Formula, Symmetry, Method, Static relative permittivity
tetragonal KCaMn5O10, P4_322, ML-r²SCAN+U+rVV10 and HSE06, 14
Sc2V2SiP2O14, P4/ncc, "ML-r²SCAN+U, with HSE06's ε∞", 11
triclinic CaClF5, P-1, ML-PBE0, 5.4
orthorhombic MgSc2S4, Cmc2_1, ML-r²SCAN and r²SCAN+rVV10, 18
rhombohedral Ca2NCl, R-3m, ML-r2SCAN, 12
rhombohedral TeMo3Se2O18, R-3, ML-r2SCAN, 25
MgCdNi2Sn2O8, P-1, ML-r²SCAN+U and HSE06, 10
monoclinic Mg3Mn2Si4O14, C2/c, "ML-r²SCAN+U, with HSE06's ε∞", 8
Al4In7N11, P1, ML-r2SCAN, 11
orthorhombic TlAuCl4, Cmmm, ML-r²SCAN and r²SCAN+rVV10, 9
trigonal CaIr2P2, P3_221, ML-r2SCAN, 48
triclinic In3Ga3Si2O11, P1, ML-r2SCAN, 13
RbNaO, P4/nmm, ML-r²SCAN and r²SCAN+rVV10, 11
orthorhombic SrSiP2, P2_12_12_1, ML-r2SCAN, 16
orthorhombic HfTaNbSiN6, Pnna, ML-r2SCAN, 49
triclinic CaAl6Cd3O13, P-1, ML-r2SCAN, 8
triclinic Ra2Y3Sn5Au3, P-1, ML-r2SCAN, 24
langasite Ba3Fe3TaSi2O14, -, ML-r²SCAN+U and HSE06, 14
Dy2W3O12, C2/c, ML-r2SCAN, 12
orthorhombic SiAsO, Pnna, ML-r²SCAN and r²SCAN+rVV10, 8
cubic Sr2YBiO6, Pn-3, ML-r2SCAN, 19
monoclinic Gd2Pa2MnCrFeO13, P2_1/c, "ML-r²SCAN+U, with HSE06's ε∞", 23
FeGa2Al, P42/m, ML-r2SCAN, 39
monoclinic KVO3, P2_1/c, ML-r2SCAN, 7
orthorhombic DyGeTaO6, Pna2_1, ML-HSE06, 19
LaScWO6, P312, ML-r2SCAN, 33
monoclinic C14H20N2O2, P2_1/c, ML-r²SCAN0, 3.7
tetragonal AgBiNb4O4F16, P4_3, ML-r²SCANh, 17
tetragonal In2Te2S, I4_1md, ML-r²SCAN and r²SCAN+rVV10, 9
C13H12AgN3S2, P-1, ML-r2SCAN, 4.6
monoclinic Nb2ZnCr3W2O12, P2_1/c, ML-r²SCAN+U and HSE06, 19
triclinic ZnAl2SnO6, P1, ML-r²SCAN and r²SCAN+rVV10, 12